These calculated values have been blurred a little, so none is exact.

Q: What is the approximate HSE06 complex binding energy (N_{O}^0 + V_{In}^0 → (N_{O}–V_{In})^0, energy cost of separating the pair) for a vacancy on the indium sublattice adjacent to a nitrogen atom occupying an oxygen lattice site in indium gallium zinc oxide (P2/m, #10, ordered alloy structure) (remark: the host may rearrange around v_In(0))? A: 3.39 eV.
For fluorine diffusing interstitially in monoclinic hafnium(IV) oxide (charge state +1) (remark: The r2SCAN search in 96 sites also met a path whose top is at only about 1.8 eV; At the highest saddle the closed shell isn't the lowest electronic state; If the spin changes on the way, to 2 unpaired electrons, the barrier in r2SCAN could be as low as 1.86 eV; If the spin changes on the way, to 2 unpaired electrons, the barrier in HSE06 could be as low as 2.31 eV), the upper bound to the energy barrier for migration in three dimensions at the approximate r2SCAN level of theory is about 2.83 eV.
Question: For a fluorine interstitial defect adjacent to a tin atom occupying a germanium lattice site in zinc-blende SiGe (ordered alloy structure) (remark: Sn_Ge–F_i(0) may not be converged; Sn_Ge(0) can rearrange into a lower defect; F_i can rearrange into a lower defect), what is the complex binding energy (neutral defects, energy cost of separating the pair) in approximate HSE06? Answer: 0.00 eV.
Entry for monolayer SnS2 stacked on monolayer BiI3 (remark: this method failed a lab check: barrier for holes): approximate r2SCAN+rVV10 with HSE06 band edges valence band offset of the bottom layer with respect to the top layer = 0.0 eV.
